# Machine-learning estimates

According to ML-DFT (r2SCAN), the (010) surface of HfCuCsS₃ (Cmcm, #63) has a valence band maximum below the vacuum level of 1.43 eV. According to ML-r2SCANh, AgGaTe2 (I-42d) has a high-frequency dielectric constant ε_∞ of 8.9. According to ML-r2SCAN+rVV10 with HSE06 band edges, monolayer MoSi2N4 on Ti2CCl2 (remark: this method failed a lab check) has an n-SBH of 1.36 eV. According to ML-DFT (r2SCAN), GaZn₂CuSe₄ (I-42m, #121) has a shear elastic modulus of 31.1 GPa. According to ML-DFT (r2SCAN), the (100) surface of RuSiSbP (Pnma, #62) has a valence band maximum below the vacuum level of 4.93 eV. According to an ML model of a dielectric-dependent hybrid+SOC, the CaSnO₃–LaInO₃ heterointerface, strained to KTaO₃ (001) (remark: this method failed a lab check) has a conduction-band edge of LaInO₃ above that of CaSnO₃ of 1.08 eV. According to ML-r2SCAN+U, Mo₄FeSc₃O₁₈ (C2/c, #15) has a shear elastic modulus of 35.7 GPa. According to ML-DFT (PBEsol), Ti₅Th₃Sr₂N₁₀ (Cmmm, #65) has a compression modulus of 183 GPa.